Crystal & Symmetry & Case & Theory & c-axis lattice thermal conductivity [W/mK] \\
\hline
AgAlSSe & Cc & at 300 K & ML-r2SCAN+rVV10 & 0.81 \\
PdSiO3 & C2/m & 300 K & ML-r2SCAN+rVV10 & 8.9 \\
SrFe2O4 & Pmc21 & at 300 K & ML-r2SCAN+U & 2.41 \\
NiZn2(PO4)2 & P-1 & 300 K & ML-DFT (r2SCAN) & 4.7 \\
Ba3Hf6O9N4 & P3 & 300 K & ML-DFT (r2SCAN) & 2.40 \\
BaSeS2O8 & P3m1 & 300 K & ML-r2SCAN+U & 0.79 \\
CaGe2Se5 & Cmce & 300 K & ML-DFT (r2SCAN) & 0.44 \\
CaY2S4 & Pnma & 300 K & ML-DFT (r2SCAN) & 2.58 \\
SrZr6Co3O16 & P3c1 & at 300 K & ML-DFT (r2SCAN) & 2.28 \\
CuBe(CN2)2 & P21/m & 300 K & ML-DFT (r2SCAN) & 8.7 \\
CaIn2SiS6 & P1 & at 300 K & ML-DFT (r2SCAN) & 1.16 \\
Rb2Ga2SeS3 & C2 & 300 K & ML-DFT (r2SCAN) & 0.93 \\
ZnAl3O5 & C2/c & 300 K & ML-DFT (r2SCAN) & 12.2 \\
Ta3Ti4VO16 & P2/c & 300 K & ML-DFT (r2SCAN) & 5.7 \\
AgCaAlF6 & P-31c & at 300 K & ML-DFT (r2SCAN) & 1.10 \\
Tc3NiF8 & R-3m & 300 K & ML-DFT (r2SCAN) & 3.51 \\